Estimated by a model fitted to DFT

{"formula": "TmTl(100) deposited on LaPb3(100)", "xc": "ML-predicted r2SCAN+rVV10", "work of separation [J/m²]": 2.02}
{"formula": "Fm-3m CaO(100) on Fm-3m CaSe(100)", "xc": "ML-predicted r2SCAN+rVV10", "work of separation [J/m²]": 0.47}
{"formula": "VB(010) deposited on Y2C(0001)", "xc": "ML-predicted r2SCAN+rVV10", "work of separation [J/m²]": 3.36}
{"formula": "PtGe(101) deposited on BaZnF4(110)", "xc": "ML-predicted r2SCAN+rVV10", "remark": "this method failed a lab check: work of separation", "work of separation [J/m²]": 0.5}
{"formula": "NaI(100) deposited on PbSe(100)", "xc": "ML-predicted r2SCAN+rVV10", "work of separation [J/m²]": 0.47}
{"formula": "FePt(001) deposited on ZrGe(110)", "xc": "ML-predicted r2SCAN+rVV10", "work of separation [J/m²]": 3.88}
{"formula": "Ni(100) deposited on As(0001)", "xc": "ML-predicted r2SCAN+rVV10", "work of separation [J/m²]": 2}
{"formula": "cubic ZnS(100) deposited on BaWO4(001)", "xc": "ML-predicted r2SCAN+rVV10", "work of separation [J/m²]": 0.79}
{"formula": "YbSi2(10-11) deposited on NaBr(100)", "xc": "ML-predicted r2SCAN+rVV10", "remark": "this method failed a lab check: work of separation", "work of separation [J/m²]": 0.35}
{"formula": "YbHg(110) deposited on TlBiS2(01-12)", "xc": "ML-predicted r2SCAN+rVV10", "remark": "this method failed a lab check: work of separation", "work of separation [J/m²]": 1.35}
{"formula": "LaCu2(10-11) deposited on Ag(110)", "xc": "ML-predicted r2SCAN+rVV10", "work of separation [J/m²]": 2.23}
{"formula": "P213 PdGa(100) on F-43m BN(100)", "xc": "ML-predicted r2SCAN+rVV10", "remark": "this method failed a lab check: work of separation", "work of separation [J/m²]": 2.38}